# ML estimates (not calculations)

Formula & Space group & Case & Theory & Result \\
\hline
In4Se3 & Pnnm, no. 58 & neutral V_Se, under selenium-rich conditions & ML-r2SCAN+rVV10 & total moment difference (final − initial) 0.00 μ_B \\
Sn6Ca3K4 & Ibca, no. 73 & - & ML-r2SCAN shifted to the HSE06 gap & predicted E_onset − E_g 0.229 eV \\
Fr2FeB2O6 & P-1, no. 2 & - & ML-r2SCAN+U & stiffness coefficient c66 26.5 GPa \\
Ga4BaO9 & P-6c2, no. 188 & - & ML-GW (G0W0@r2SCAN) & predicted lowest direct energy gap with spin–orbit effects 5.44 eV \\
Pd2CeB2 & I4/mmm, no. 139 & - & ML-r²SCAN & stiffness coefficient c66 78.0 GPa \\
FeNbV4 & P4/mmm, no. 123 & - & ML-r²SCAN & interband imaginary permittivity ε″ at 1.5 eV 34.8 \\
PtNiSr2 & P4/mmm, no. 123 & - & ML-r²SCAN & product of electrical resistivity ρ and carrier mean free path λ 49.8 ×10⁻¹⁶ Ω m² \\
FeAs6O12 & R-3, no. 148 & - & ML-r²SCAN & elastic modulus 39.5 GPa \\